# Machine-learning estimates for possibly hypothetical materials (not simulated directly)

ML-r2SCAN+rVV10 run on CsAl (Fm-3m), (110) surface finished: surface energy = 0.23 J/m2
ML-DFT-r2SCAN run on rhombohedral COs₇V₂(101̄1) surface (R3m) finished: work function = 4.90 eV
ML-DFT-r2SCAN run on orthorhombic LaRh₂Zn₁₀ (Fmmm) finished: energy of formation = -0.34 eV/atom
ML-r2SCAN+rVV10 run on Se₀.₅₃Ge₀.₃Si₀.₁₇ glass (remark: a learned potential made the glass) finished: density = 4.12 g/cm³
ML-DFT-HSE06 run on trigonal HfSe₂ (P3̄m1), Nb substituting for Hf (remark: further charges may be stable) finished: transition level above valence band (+1/0) = 0.45 eV
ML-DFT-HSE06 run on Na2LaPrSn2 (P1) (remark: 4f levels left out) finished: estimated band gap = 0.15 eV
ML-DFT-r2SCAN run on NaAgSc2Se4 (R-3m), (0001) surface finished: ionization energy = 4.12 eV
ML-DFT-r2SCAN run on orthorhombic Au₂IrLa₅N (Cmc2₁) finished: estimated band gap = 0.00 eV
ML-DFT-PBEsol run on rhombohedral C₃Ca₆Fe₂Mn₃ (R3̄m) finished: phonon-limited resistivity at 300 K = 59 μΩ cm
ML-r2SCAN+rVV10 run on triclinic Ga₇In₃S₉Se₃ (P1̄) finished: estimated band gap = 2.13 eV
ML-DFT-HSE06 run on triclinic CuO₄Sr (P1̄) finished: electronic permittivity = 3.96
ML-r2SCAN with HSE06 band edges run on monoclinic Ba₄Cu₂O₁₅Se₃ (C2/m), missing Se atom (remark: further charges may be stable) finished: transition level above valence band (+1/0) = 1.60 eV
ML-r2SCAN+rVV10 run on orthorhombic BaFe₂Nb₂O₁₂Pb₃ (Pmn2₁) (remark: without LO-TO splitting) finished: top optical phonon = 810 cm-1
ML-DFT-r2SCAN run on Nd28N2O41 (P3), neutral Nd vacancy, Nd-rich finished: defect formation energy = 5.62 eV
ML-r2SCAN+rVV10 run on amorphous Ge38Se52Te10 (remark: a learned potential made the glass) finished: formation energy = -0.14 eV/atom
ML-r2SCAN+rVV10 with HSE06 band edges run on Pb(111) on top of ThO₂(111) finished: electron barrier = 2.51 eV